Throughout this document, values are a machine-learned model's estimates of what the named functional would produce, not calculations or measurements. Some random noise has been added.

For the first-neighbour pair formed by the Zr_i defect and Na at an interstitial site in Ge (remark: all defects neutral), the binding energy at the surrogate HSE06 level of theory is 1.0 eV.
The entry for O at an interstitial site bound to the vacancy-dopant cluster Si4V in germanium records the surrogate HSE06 neutral-interstitial binding energy as 2.8 eV.
In surrogate HSE06, the incremental interstitial binding energy associated with Ge (Fd-3m) containing the F interstitial attached to the Ga2V complex (remark: all defects neutral) is 2.83 eV.
Surrogate HSE06 | the Au_i defect bound to the vacancy-dopant cluster Zn4V in silicon | interstitial detachment energy (cost of moving the added interstitial far from the cluster, all species neutral) | about 3.8 eV
With surrogate HSE06, the total vacancy-dopant binding energy for a vacancy decorated with three Sb and one Sn on adjacent substitutional sites in Ge (Fd-3m) (remark: all defects neutral) is about 4.7 eV.
Our surrogate HSE06 estimate of the association energy (energy released on pairing, with all species neutral) for an interstitial Zn atom and an interstitial Nb atom in adjacent positions in the SiGe (F-43m) lattice is 0.8 eV.
The surrogate HSE06 data give the association energy (energy released on pairing, with all species neutral) for a single Co atom replacing Ge as a nearest neighbour of the B interstitial in SiGe as 3.44 eV.
For reference, the surrogate HSE06 overall cluster binding energy (all species neutral, positive when more stable than the fully separated parts) for the vacancy-centred Ge3InV cluster in Si is about 3.3 eV.
The table lists the surrogate HSE06 binding energy (neutral pair relative to its separate neutral parts, positive if bound) for the Sr_Ge substitutional defect immediately neighbouring the B_i defect in Ge (Fd-3m) as 2.61 eV.
The surrogate HSE06 functional places the trap binding energy (last interstitial only, all species neutral, positive if trapped) for the complex formed when an extra H atom between lattice sites joins a monovacancy with one As substituted in its first shell in germanium at about 1.91 eV.
The surrogate HSE06 number for the neutral-state binding energy of one Na atom in an interstitial position with the Cl-on-Si substitution as its nearest neighbour in Si (Fd-3m) is 1.57 eV.
With the surrogate HSE06 functional, the trap binding energy (last interstitial only, all species neutral, positive if trapped) for a vacancy with four Bi on neighbouring lattice sites in silicon after capturing interstitial vanadium works out to 0.9 eV.
Surrogate HSE06 pair binding energy (energy of the isolated neutral defects minus that of the neutral pair) for a substitutional Ti atom immediately neighbouring a single Co interstitial in Si (Fd-3m): 1.3 eV.
The surrogate HSE06 pair stabilization energy (energy saved by combining two neutral defects into a neutral complex) for a single Fe atom replacing Si with the Nb_i defect as its nearest neighbour in SiGe, ordered as zinc blende (the real alloy is random) is about 2.34 eV.
Method: surrogate HSE06; property: interstitial binding energy (relative to the existing neutral cluster and a distant neutral interstitial, positive if bound); structure: an interstitial Cl atom trapped by the Ga2V complex in silicon; value: 4.6 eV.
With the surrogate HSE06 functional, the pair binding energy for W occupying one Ge site adjacent to a single Te atom replacing Ge in Ge (Fd-3m) (remark: all defects neutral) works out to 1.8 eV.
System: a defect pair in SiGe, ordered as zinc blende (the real alloy is random) with a single vanadium interstitial next to Au substituting for Si; functional: surrogate HSE06; binding energy (drop in energy from two distant neutral defects to one neutral pair): about 1.9 eV.
With surrogate HSE06, the defect-defect binding energy for the nearest-neighbour pair of one Au atom in place of a host Ge atom and Be occupying one Ge site in germanium (remark: all defects neutral) is about 1.0 eV.
